Estimates from a network trained on simulations for known or invented materials (not simulated directly)

Q: What does ML-r2SCAN+rVV10 give for the Ca(001)/HfN(001) (rock salt type) interface (remark: this method failed a lab check)?
A: The work of separation is 1.30 J/m².

Task: estimate the ML-r2SCAN+rVV10 result for the Pb(111)/YAlO<sub>3</sub>(010) (orthorhombic perovskite type) interface (remark: this method failed a lab check).
Answer: work of separation 1.20 J/m²

Task: estimate the ML-r2SCAN+rVV10 result for the Ru(0001)/LiYF<sub>4</sub>(101) (scheelite type) interface (remark: this method failed a lab check).
Answer: work of separation 0.56 J/m²

Task: estimate the ML-r2SCAN+rVV10 result for the V(110)/Nb<sub>2</sub>O<sub>5</sub>(111) (B-type pentoxide type) interface (remark: this method failed a lab check).
Answer: work of separation 3.24 J/m²

Q: What does ML-r2SCAN+rVV10 give for Pd(111) on ZnWO4(010) (wolframite structure) (remark: this method failed a lab check)?
A: The work of separation is 0.99 J/m².

Task: estimate the ML-r2SCAN+rVV10 result for Na(110) on B-ended AlB2(0001) (aluminium diboride structure) (remark: this method failed a lab check).
Answer: work of separation 1.87 J/m²

Task: estimate the ML-r2SCAN+rVV10 result for TiN(001) on In2O3(110) (bixbyite structure) (remark: this method failed a lab check).
Answer: work of separation 1.82 J/m²

Task: estimate the ML-r2SCAN+rVV10 result for CuZn(110) on RhSi(001) (FeSi structure) (remark: this method failed a lab check).
Answer: work of separation 2.61 J/m²

Q: What does ML-r2SCAN+rVV10 give for CoAl(110) on V-ended V2AlC(0001) (211 MAX structure) (remark: this method failed a lab check)?
A: The work of separation is 4.99 J/m².

Task: estimate the ML-r2SCAN+rVV10 result for the Pd(111)/NbB(010) (CrB type) interface (remark: this method failed a lab check).
Answer: work of separation 4.88 J/m²

Task: estimate the ML-r2SCAN+rVV10 result for the Pb(111)/CuAlO<sub>2</sub>(01−12) (delafossite type) interface (remark: this method failed a lab check).
Answer: work of separation 0.56 J/m²

Q: What does ML-r2SCAN+rVV10 give for the Co(0001)/WO<sub>3</sub>(010) (monoclinic tungsten trioxide type) interface (remark: this method failed a lab check)?
A: The work of separation is 0.96 J/m².

Task: estimate the ML-r2SCAN+rVV10 result for the Pt(001)/Ta-terminated Ta<sub>2</sub>N(10−11) (ε-Fe2N type) interface (remark: this method failed a lab check).
Answer: work of separation 5.95 J/m²

Task: estimate the ML-r2SCAN+rVV10 result for the TiN(001)/KTaO<sub>3</sub>(110) (cubic perovskite type) interface (remark: this method failed a lab check).
Answer: work of separation 0.94 J/m²

Q: What does ML-r2SCAN+rVV10 give for Ta(110) on YSi(111) (CrB structure) (remark: this method failed a lab check)?
A: The work of separation is 3.24 J/m².

Task: estimate the ML-r2SCAN+rVV10 result for Au(001) on CeO2(111) (fluorite structure) (remark: this method failed a lab check).
Answer: work of separation 0.86 J/m²

Task: estimate the ML-r2SCAN+rVV10 result for the Cu(111)/MoSi-terminated Mo<sub>3</sub>Si(001) (A15 type) interface (remark: this method failed a lab check).
Answer: work of separation 3.44 J/m²

Q: What does ML-r2SCAN+rVV10 give for the Pt(001)/B-terminated TiB<sub>2</sub>(0001) (aluminium diboride type) interface (remark: this method failed a lab check)?
A: The work of separation is 4.88 J/m².

Task: estimate the ML-r2SCAN+rVV10 result for the In(101)/Sc<sub>2</sub>Si<sub>2</sub>O<sub>7</sub>(111) (thortveitite type) interface (remark: this method failed a lab check).
Answer: work of separation 0.43 J/m²

Task: estimate the ML-r2SCAN+rVV10 result for CuPd(110) on Mg-ended KMgF3(001) (cubic perovskite structure) (remark: this method failed a lab check).
Answer: work of separation 0.60 J/m²

Task: estimate the ML-r2SCAN+rVV10 result for the Ni(001)/Si-terminated CoSi(111) (FeSi type) interface (remark: this method failed a lab check).
Answer: work of separation 4.23 J/m²

Q: What does ML-r2SCAN+rVV10 give for RuAl(110) on MoN(10−11) (δ-MoN structure) (remark: this method failed a lab check)?
A: The work of separation is 3.81 J/m².

Q: What does ML-r2SCAN+rVV10 give for Rh(111) on S-ended Ti2SC(0001) (211 MAX structure) (remark: this method failed a lab check)?
A: The work of separation is 2.45 J/m².

Q: What does ML-r2SCAN+rVV10 give for the Sb(0001)/MoB(110) (α-MoB type) interface (remark: this method failed a lab check)?
A: The work of separation is 1.25 J/m².